Task: estimate the ML-r²SCAN with HSE06 band edges result for the interface between TiIr3 and AlSb(001) (remark: this method failed a lab check).
Answer: n-type Schottky barrier height 1.1 eV

Task: estimate the ML-r²SCAN+rVV10 result for amorphous B55Al45 oxynitride with 10% N (remark: a learned potential made the glass).
Answer: mass density 2.5 g/cm3

Q: What does ML-r²SCAN+rVV10 give for PuCe2S6 (space group C2221) (temperature: 300)?
A: The isotopically pure average lattice thermal conductivity at 300 K (r2SCAN, BTE) is 2.5 W m⁻¹ K⁻¹.

Q: What does ML-r2SCAN meta-GGA give for AgPN2 (space group I-42d)?
A: The high-frequency dielectric constant ε∞ is 5.6.

Task: estimate the ML-r2SCAN meta-GGA result for melt-quenched amorphous Hf0.59Zr0.29Nb0.12O0.824N0.824 (remark: a learned potential made the glass).
Answer: static dielectric constant ε0 27

Q: What does ML-r²SCAN+rVV10 give for melt-quenched amorphous 64GeO2·36TeO2 (remark: a learned potential made the glass)?
A: The Young's modulus E is 50 GPa.

Task: estimate the ML-HSE06 hybrid DFT result for antisite chlorine on the oxygen sublattice (ClO) in SnNdO4Cl (space group P-1) (remark: further charges may be stable; 4f levels left out).
Answer: (+1/0) thermodynamic transition level above the valence band edge 2.7 eV

Q: What does ML-r²SCAN+rVV10 give for amorphous Ge33Sb29Ga26Zn12 oxide (remark: a learned potential made the glass)?
A: The formation energy is -1.7 eV per atom.

Q: What does ML-r2SCAN meta-GGA give for Sn2Sc7B8N2 (space group Pc)?
A: The plasma energy is 2.9 eV.

Q: What does ML-r2SCAN meta-GGA give for LaSr2GeN (space group Pnma) (T = 300 K)?
A: The isotopically pure lattice thermal conductivity is 1.8 W m⁻¹ K⁻¹.

Q: What does ML-r²SCAN+rVV10 give for amorphous Al55Co26Si14Zr5 oxide (remark: a learned potential made the glass)?
A: The mass density is 3.7 g/cm3.

Q: What does ML-r2SCAN meta-GGA give for the Sn2AlCa8(011) surface (space group Immm)?
A: The work function Φ is 2.8 eV.

Q: What does ML-HSE06 hybrid DFT give for the C4H10ONBr(001) surface (space group P21/c) (from the bulk band edges)?
A: The IP is 6.9 eV.

Task: estimate the ML model of a dielectric-dependent hybrid with spin–orbit coupling result for the β-Al0.5In0.25Ga1.25O3/β-Al1.25Ga0.75O3 heterojunction, (−201) orientation, at the in-plane lattice constant of β-Al0.75Ga1.25O3 (remark: this method failed a lab check).
Answer: valence band offset of the first layer with respect to the second layer 0.5 eV

Q: What does ML-r²SCAN+rVV10 give for melt-quenched amorphous As54Te46 (remark: a learned potential made the glass)?
A: The formation energy is 0.1 eV per atom.

Q: What does ML-r2SCAN meta-GGA give for the HfRb2Te3(10-2) surface (space group P21/c)?
A: The specific surface energy is 0.2 J/m2.

Q: What does ML-r²SCAN+rVV10 give for C7H3CuN2O2Pt (space group P21/c)?
A: The electron effective mass m* is 3 m_0.

Q: What does ML-r2SCAN meta-GGA give for Zr4Si3Al16 (space group P4/mmm)?
A: The plasma energy is 5.0 eV.

Task: estimate the ML-r2SCAN meta-GGA result for Ba3ZnAl4 (space group P63mc).
Answer: B0 32 GPa

Task: estimate the ML-r2SCAN meta-GGA result for the Y4K3Te8(100) surface (space group C2/m).
Answer: specific surface energy 0.3 J/m2

Q: What does ML-r²SCAN+rVV10 with HSE06 band edges give for a cubic HfC(100)/rhombohedral Bi2GeTe4(0001) Schottky contact (remark: this method failed a lab check)?
A: The n-type Schottky barrier height is -0.4 eV.

Q: What does ML-r²SCAN with HSE06 band edges give for the hydrogen interstitial (H_{i}) in CrLiO2 (space group R-3m) (in the growth limit that most favours this defect) (remark: further charges may be stable)?
A: The formation energy for EF in the middle of the band gap is 2.3 eV.

Q: What does ML-r²SCAN+rVV10 give for Al2Mg2S5 (space group Cmme)?
A: The hole effective mass mh* is 1.7 m_0.

Q: What does ML-r²SCAN+rVV10 with HSE06 band edges give for P63/mmc Tm(0001) on I4/mcm CsN3(112) (remark: this method failed a lab check; 4f levels left out)?
A: The n-type Schottky barrier height is 1.0 eV.